Estimated by a model fitted to DFT

BiInO3(110) deposited on TiPtGe(100) | ML-r2SCAN+rVV10 | W_sep: 1.7 J/m^2
V3Si(110) deposited on AlB2-type YSi2(10-10) | ML-r2SCAN+rVV10 | W_sep: 4.8 J/m^2
TiSi(001) deposited on Hf(0001) | ML-r2SCAN+rVV10 | W_sep: 3.6 J/m^2
Ni3N(10-11) deposited on RbGeI3(100) | ML-r2SCAN+rVV10 (remark: this method failed a lab check: work of separation) | W_sep: 1.6 J/m^2
ZrRu(111) deposited on Co2B(211) | ML-r2SCAN+rVV10 | W_sep: 4.3 J/m^2
Al(110) deposited on Sb2AsS2(20-1) | ML-r2SCAN+rVV10 (remark: this method failed a lab check: work of separation) | W_sep: 0.7 J/m^2
Nb5Se4(100) deposited on NdSb(100) | ML-r2SCAN+rVV10 | W_sep: 0.5 J/m^2
PdTe(10-10) deposited on TaN(10-10) [P-62m] | ML-r2SCAN+rVV10 | W_sep: 2 J/m^2
Cs2PtC2(11-20) deposited on GaGeTe(0001) | ML-r2SCAN+rVV10 | W_sep: 0.4 J/m^2
Ti5Si4(101) deposited on LaPb3(100) | ML-r2SCAN+rVV10 | W_sep: 1.9 J/m^2
NiMnSb(100) deposited on Nb2Se9(001) | ML-r2SCAN+rVV10 (remark: this method failed a lab check: work of separation) | W_sep: 2.1 J/m^2
P4/mmm Ba2Nb5O9(001) on I4/mmm In(001) | ML-r2SCAN+rVV10 | W_sep: 0.9 J/m^2
Cmc21 BaZnF4(010) on Fm-3m Rb2TeCl6(110) | ML-r2SCAN+rVV10 | W_sep: 0.2 J/m^2
P-4m2 Ga2AsP(100) [zincblende (110)] on P-3m1 CaMg2Sb2(0001) | ML-r2SCAN+rVV10 | W_sep: 0.9 J/m^2
Cu(111) deposited on FeRh(110) | ML-r2SCAN+rVV10 | W_sep: 3.6 J/m^2
Pt2Ge(10-10) deposited on ZnGeN2(100) | ML-r2SCAN+rVV10 (remark: this method failed a lab check: work of separation) | W_sep: 2.3 J/m^2
Pm-3m LaMg(111) on R-3c Al2O3(0001) | ML-r2SCAN+rVV10 (remark: this method failed a lab check: work of separation) | W_sep: 2.1 J/m^2
ZrRu(111) deposited on K2Pt(111) | ML-r2SCAN+rVV10 (remark: this method failed a lab check: work of separation) | W_sep: 1.9 J/m^2
Ni3Si(110) deposited on CaI2(0001) | ML-r2SCAN+rVV10 (remark: this method failed a lab check: work of separation) | W_sep: 0.6 J/m^2
BeTe(110) deposited on CuBSe2(101) | ML-r2SCAN+rVV10 | W_sep: 0.7 J/m^2
NbIr3(100) deposited on BeO(10-10) | ML-r2SCAN+rVV10 (remark: this method failed a lab check: work of separation) | W_sep: 1.6 J/m^2
LaSn3(110) deposited on MgB2(10-11) | ML-r2SCAN+rVV10 | W_sep: 1.6 J/m^2
CoSi(100) deposited on InBr(010) | ML-r2SCAN+rVV10 (remark: this method failed a lab check: work of separation) | W_sep: 1.1 J/m^2
Ta3B2(111) deposited on BaI2(001) | ML-r2SCAN+rVV10 (remark: this method failed a lab check: work of separation) | W_sep: 1 J/m^2
R-3m NaInS2(10-14) on Fddd Sc2Se3(001) | ML-r2SCAN+rVV10 | W_sep: 0.5 J/m^2
VTc(110) deposited on BeS(110) | ML-r2SCAN+rVV10 (remark: this method failed a lab check: work of separation) | W_sep: 1.8 J/m^2
Mg(10-10) deposited on Ta(100) | ML-r2SCAN+rVV10 | W_sep: 2.5 J/m^2
α-cristobalite-type SiO2(111) with a CoAl(110) overlayer | ML-r2SCAN+rVV10 (remark: this method failed a lab check: a work of adhesion's change between two substrates) | W_sep: 1 J/m^2
PtSn2(110) deposited on ScRh3(110) | ML-r2SCAN+rVV10 | W_sep: 3 J/m^2
NaH(100) deposited on HgCdO2(11-1) | ML-r2SCAN+rVV10 | W_sep: 0.9 J/m^2
Ir3Ge7(100) deposited on Sn(100) | ML-r2SCAN+rVV10 | W_sep: 1.5 J/m^2
PbS(110) deposited on CsGeI3(11-20) | ML-r2SCAN+rVV10 | W_sep: 0.3 J/m^2